Machine-learning estimates, not calculations

Formula, Symmetry, Case, Functional, Remark, Result
α-quartz SiO2, P3221, Ag on Si's site next to S on O's site, surrogate HSE06, -, pairing energy for (Ag_Si-S_O)^{•} formed from Ag_Si^{×} + S_O^{•} (positive = bound) 5.34 eV
zinc-blende gallium arsenide, -, "P interstitial migration, neutral charge state", ML-predicted r2SCAN, -, migration barrier 0.72 eV
HZO (HfZrO4), Pc, "Fe interstitial defect neighboring a W-for-Hf substitution, ordered mixed crystal", ML-predicted HSE06, -, pairing energy for neutral pair from neutral constituents (positive = bound) 0.5 eV
monoclinic hafnium oxide, -, Cu interstitial defect neighboring a Cu interstitial defect, ML-HSE06, -, pairing energy for (Cu_i-Cu_i)^{••••} formed from Cu_i^{••} + Cu_i^{••} (positive = bound) -0.65 eV
4H-silicon carbide, P6_3mc, Zr-for-Si substitution neighboring a F-for-C substitution, ML-HSE06, -, pairing energy for (F_C-Zr_Si)^{•} formed from F_C^{•} + Zr_Si^{×} (positive = bound) 1.3 eV
hexagonal gallium nitride, -, vanadium interstitial defect neighboring a Mg-for-Ga substitution, surrogate HSE06, -, pairing energy for Fermi level at the conduction band minimum (positive = bound) 0.62 eV
c-indium oxide, -, Zr-for-In substitution neighboring a B-for-In substitution, ML-estimated HSE06, shallow levels aren't counted, (2+/+) CTL above the VBM 0.42 eV
θ-alumina, -, "Mn interstitial migration, 3+ charge state", ML-predicted HSE06, -, migration barrier 0.93 eV
tetragonal zirconia, -, "V_Zr-mediated Ge_Zr diffusion, 4- charge state", surrogate HSE06, -, migration barrier 2.79 eV
h-BN, P63/mmc, Ca on B's site next to interstitial Cu, ML-predicted HSE06, -, pairing energy for (Ca_B-Cu_i)′′ formed from Ca_B′ + Cu_i′ (positive = bound) 0.39 eV
zinc-blende indium phosphide, -, Ti-for-In substitution neighboring an Ag-for-In substitution, ML-predicted HSE06, -, pairing energy for Fermi level in the middle of the gap (positive = bound) 0.65 eV
tetragonal SrTiO3, I4/mcm, Ag on Ti's site next to Na on Sr's site, estimated HSE06, shallow levels aren't counted, (0/-) CTL above the VBM 0.5 eV
ceria (CeO2), -, Ta-for-Ce substitution neighboring a P-for-O substitution, surrogate HSE06, shallow levels aren't counted, (4+/2+) CTL above the VBM 1.88 eV
alpha-quartz germanium dioxide, P3_121, Ti-for-Ge substitution neighboring a Na-for-Ge substitution, surrogate HSE06, shallow levels aren't counted, (0/-) CTL above the VBM 1.73 eV
wurtzite AlN, P63mc, Ga on Al's site next to interstitial C, ML-HSE06, shallow levels aren't counted, (4+/2+) CTL above the VBM 0.68 eV
zinc-blende SiGe, -, "Sn-for-Ge substitution neighboring a Ga-for-Ge substitution, ordered mixed crystal", ML-HSE06, -, pairing energy for neutral pair from neutral constituents (positive = bound) 0 eV
β-gallium oxide, -, "V_Ga-mediated La_Ga diffusion, 3- charge state", surrogate r2SCAN, -, migration barrier 2.31 eV
rutile titanium dioxide, P4_2/mnm, Fe interstitial defect neighboring a F-for-O substitution, estimated HSE06, -, pairing energy for (F_O-Fe_i)^{•} formed from F_O^{×} + Fe_i^{•} (positive = bound) 0.08 eV
2H-tungsten disulfide, P6_3/mmc, W vacancy neighboring a Zn-for-W substitution, surrogate HSE06, shallow levels aren't counted, (-/2-) CTL above the VBM 0.79 eV
magnesium oxide (MgO), Fm-3m, Fe-for-Mg substitution neighboring a Be-for-Mg substitution, ML-estimated HSE06, -, pairing energy for (Be_Mg-Fe_Mg)^{×} formed from Be_Mg^{×} + Fe_Mg^{×} (positive = bound) 0.33 eV
diamond cubic silicon, -, Ni interstitial defect neighboring a F interstitial defect, estimated HSE06, -, pairing energy for neutral pair from neutral constituents (positive = bound) 0.21 eV
cassiterite (tin dioxide), -, Na interstitial defect neighboring a C-for-O substitution, estimated HSE06, -, pairing energy for neutral pair from neutral constituents (positive = bound) 1.22 eV
hexagonal lanthanum oxide, -, "Br interstitial migration, 1- charge state", surrogate r2SCAN, -, migration barrier 1 eV
tetragonal tin monoxide, -, "In interstitial migration, 3+ charge state", ML-estimated HSE06, -, migration barrier 0.81 eV
wurtzite zinc oxide, P6_3mc, Sn-for-Zn substitution neighboring a Fe-for-Zn substitution, surrogate HSE06, -, pairing energy for (Fe_Zn-Sn_Zn)^{•} formed from Fe_Zn^{×} + Sn_Zn^{•} (positive = bound) 0.14 eV
ZnTe, F-43m, Nb on Zn's site next to interstitial H, ML-estimated HSE06, -, pairing energy for (Nb_Zn-H_i)′′ formed from Nb_Zn′ + H_i′ (positive = bound) -0.07 eV
orthorhombic nickel monosilicide, -, V_Ni-mediated Be_Ni diffusion, ML-estimated r2SCAN, -, migration barrier 2.12 eV
zinc-blende cadmium telluride, -, "I interstitial migration, 1+ charge state", surrogate HSE06, -, migration barrier 0.74 eV
calcium fluoride (CaF2), Fm-3m, Hf-for-Ca substitution neighboring a Ga-for-Ca substitution, surrogate HSE06, shallow levels aren't counted, (0/-) CTL above the VBM 8.17 eV
zircon-type hafnium silicate, -, P-for-Hf substitution neighboring a K-for-Hf substitution, estimated HSE06, -, pairing energy for (K_Hf-P_Hf)′′′′′ formed from K_Hf′′′ + P_Hf′′ (positive = bound) -1.02 eV
2H-MoS2, P63/mmc, Mn on Mo's site next to a vacancy of S, ML-HSE06, shallow levels aren't counted, (+/0) CTL above the VBM 0.06 eV
zinc-blende gallium phosphide, -, "Au interstitial migration, 1- charge state", ML-r2SCAN, -, migration barrier 0.72 eV